{"formula": "amorphous SiO2/HfO2 with an oxide layer of 75% Be and 25% Sm", "xc": "ML-r2SCAN", "remark": "a learned potential made the glass; this method failed a lab check; the HfO2 is largely crystalline", "shift in threshold voltage [V]": -0.114}
{"formula": "Sc6Nb9Al4Ga8", "sg": "Cmme", "xc": "ML-r2SCAN", "B0 [GPa]": 121}
{"formula": "AgGaSn(101)", "sg": "P4/nmm, No. 129", "xc": "ML-r2SCAN", "vacuum work function [eV]": 4.26}
{"formula": "Ru", "sg": "P63/mmc, No. 194", "case": "dilute Ir solute", "xc": "ML-r2SCAN", "enthalpy of dissolution of the solute from its elemental form [eV]": -0.06}
{"formula": "amorphous Ge42Sn25In25W8 oxide", "xc": "ML-r²SCAN+rVV10", "remark": "a learned potential made the glass", "elastic modulus [GPa]": 85}
{"formula": "crystalline AgCd on amorphous SiO2", "xc": "ML-r2SCAN", "remark": "a learned potential made the glass; this method failed a lab check", "EWF [eV]": 4.06}
{"formula": "interface of MgS0.25Te0.75 with GaSb, pseudomorphic on Al0.8125Ga0.1875Sb(001)", "xc": "ML-HSE06 + spin-orbit coupling", "remark": "this method failed a lab check", "conduction band lineup (GaSb measured from MgS0.25Te0.75) [eV]": -0.67}
{"formula": "Ca(100) [Fm-3m]/PbS(110) [Fm-3m] stack", "xc": "ML-r²SCAN+rVV10 with HSE06 band edges", "remark": "this method failed a lab check", "n-type Schottky barrier [eV]": -0.24}
{"formula": "amorphous Ti71Al18Nb11 oxide", "xc": "ML-r²SCAN+rVV10", "remark": "a learned potential made the glass", "density ρ [g cm⁻³]": 3.93}
{"formula": "Ni3PdO8", "sg": "R-3m", "xc": "ML-r2SCAN", "average electron effective mass [m_e]": 1.19}
{"formula": "Ga2O8PV", "sg": "C2, No. 5", "xc": "ML-r2SCAN", "E_f [eV per atom]": -2.30}
{"formula": "La8IrAu2C", "sg": "P4/nmm", "xc": "ML-r2SCAN", "E_f [eV per atom]": -0.49}
{"formula": "Nb3NiTi2", "sg": "P63/mmc, No. 194", "xc": "ML-r2SCAN", "electrical resistivity at 300 K [micro-ohm cm]": 81}
{"formula": "Mg0.57Al0.29Ti0.14O1.29 glass", "xc": "an ML model of a learned potential", "density ρ [g cm⁻³]": 3.16}
{"formula": "amorphous SiO2/HfO2 with a mixed-oxide dipole layer (50% Ag, 50% V, 3.6×10¹⁴ cations/cm²)", "xc": "ML-r2SCAN", "remark": "a learned potential made the glass; this method failed a lab check; the HfO2 is largely crystalline", "shift in threshold voltage [V]": -0.616}
{"formula": "Ba6Ta2O11", "sg": "P1", "xc": "ML-r2SCAN", "predicted E_gap [eV]": 3.93}
{"formula": "C24H20Co3N10O10", "sg": "P-1", "xc": "ML-HSE06", "predicted E_gap [eV]": 3.35}
{"formula": "Al18Mg4Ru21Sc8", "sg": "Pmma, No. 51", "xc": "ML-r2SCAN", "G-modulus [GPa]": 84}
{"formula": "Cu2Ga2O5(1-10)", "sg": "P-1, No. 2", "xc": "ML-r²SCAN+rVV10", "ionization potential (IP) [eV]": 5.86}
{"formula": "C14H19AsO", "sg": "P21, No. 4", "xc": "ML-r²SCAN+rVV10", "E_f [eV per atom]": -0.09}
{"formula": "Fr2Hg2O3", "sg": "C2/m, No. 12", "xc": "ML-HSE06", "predicted E_gap [eV]": 2.88}
{"formula": "interface between Ir and GaSb(100)", "xc": "ML-r2SCAN", "areal energy density of the interface [J m-2]": 0.68}
{"formula": "Ge2PSn2Sr2", "sg": "C2/m, No. 12", "xc": "ML-r2SCAN", "G-modulus [GPa]": 19.5}
{"formula": "AtBe2Br6Ca2I", "sg": "C2, No. 5", "xc": "ML-r²SCAN+rVV10", "average electron effective mass [m_e]": 0.79}